Machine-learning estimates, not calculations

4H-SiC, vacancy-assisted diffusion of substitutional bismuth on carbon sites, 1+ charge state / ML-estimated r²SCAN / migration barrier 6.15 eV
diamond-cubic Si, interstitial vanadium diffusion, 1+ charge state / surrogate r²SCAN / migration barrier 1.19 eV
CdTe (F-43m), Ge migration by the interstitial mechanism, zinc-blende, charge 0 / ML-r²SCAN / migration barrier 0.5 eV
GaP (F-43m), B migration by the interstitial mechanism, zinc-blende, charge 0 / ML-estimated HSE06 / migration barrier 0.95 eV